Output of a DFT surrogate for known or invented materials (not calculations)

ML-r²SCAN+rVV10 run on trigonal Mg2Sb3S(11-22) (#162) finished: surface formation energy = 0.47 J/m^2
ML-DFT-PBEsol run on rhombohedral Nb2Sr3O8(01-15) (#166) finished: ionization energy = 6.29 eV
ML-DFT-r2SCAN run on orthorhombic HfNiN2 (#62) finished: room-temperature resistivity = 50 micro-ohm cm
ML-r²SCAN+rVV10 with HSE06 band edges run on Fm-3m Ag(111)/R-3c GaF3(10-11) contact (remark: this method failed a lab check) finished: ΦBn = 1.54 eV
ML-DFT-HSE06 run on orthorhombic Lu2TaRbO6(110) (#31), from the bulk band edges finished: ionization energy = 6.00 eV
ML-r²SCAN+rVV10 with HSE06 band edges run on 1L α-In2Se3 (tetrahedral In down) contacted by NbC(100) (remark: this method failed a lab check) finished: ΦBn = 0.00 eV
ML-DFT-HSE06 run on tetragonal Nd2CaSi2 (#127) (remark: 4f levels left out) finished: predicted band-gap energy = 0.00 eV
ML-r²SCAN+rVV10 run on rhombohedral BiTlLi2Br6(11-20) (#148), from the bulk band edges finished: ionization energy = 6.54 eV
ML-r²SCAN+rVV10 with HSE06 band edges run on monoclinic Ga4SiSe7 (#7), Ga-on-Se antisite defect, growth conditions giving the lowest defect formation energy (remark: further charges may be stable) finished: formation energy with the Fermi level at midgap = 2.08 eV
ML-DFT-r2SCAN run on La3Hf deposited on a-SiO2 (remark: a learned potential made the glass) finished: work of separation W_sep without relaxation = 2.88 J/m^2
ML-DFT-r2SCAN run on orthorhombic Zn3PtY4 (#47) finished: K0 = 76 GPa
ML-DFT-r2SCAN run on hexagonal PbCu19La16 (#186) finished: room-temperature resistivity = 210 micro-ohm cm
ML-r²SCAN+rVV10 with HSE06 band edges run on Immm Nb3B4(001)/P4/nmm AgLaOS(102) contact, fit 2 (remark: this method failed a lab check) finished: ΦBn = 0.33 eV
an ML model of a dielectric-dependent hybrid with spin–orbit coupling run on β-Ga1.75In0.25O3/β-AlGa0.5In0.5O3 heterostructure, coherently strained to (001)-oriented β-In0.5Ga1.5O3 (remark: this method failed a lab check) finished: ΔEv (first layer relative to the second layer) = 0.09 eV
ML-r²SCAN+U+rVV10 run on monoclinic UKRb2F6 (#14) (remark: without LO-TO splitting) finished: highest optical phonon frequency at Γ = 421 cm⁻¹
ML-DFT-r2SCAN run on rhombohedral W2Pa2O11 (#166) finished: electronic part of the relative permittivity at the r²SCAN level = 3.80
ML-DFT-HSE06 run on triclinic Ge8H20Br2IrO6 (#2) finished: ion-clamped dielectric constant = 3.25
ML-HSE06 with spin–orbit coupling run on AlAs0.9375P0.0625/ZnS0.375Se0.625 on GaAs(001) (remark: this method failed a lab check) finished: ΔEv (first layer relative to the second layer) = 0.57 eV
ML-DFT-r2SCAN run on triclinic Ta2Ba5O10 (#1) finished: effective mass of electrons = 1.09 m_0
ML-r²SCAN+rVV10 run on monoclinic YBrCl (#12) finished: effective mass of electrons = 1.70 m_0
ML-r²SCAN with hybrid band edges run on a-ZnO0.73N0.18 on a GaN substrate (remark: a learned potential made the glass; this method failed a lab check) finished: conduction-edge offset (insulator relative to the semiconductor) = -0.78 eV
ML-r²SCAN+rVV10 with HSE06 band edges run on Fd-3m ZnCr2O4(110) on top of P21/m HfS3(001) finished: ΔEv (film relative to the substrate) = -0.36 eV
ML-r²SCAN+rVV10 run on triclinic Rb2BaGeSeS3 (#1) finished: effective mass of holes = 2.13 m_0
ML-PBEsol+U run on monoclinic CsBS3O11 (#14) (remark: without LO-TO splitting) finished: highest optical phonon frequency at Γ = 1399 cm⁻¹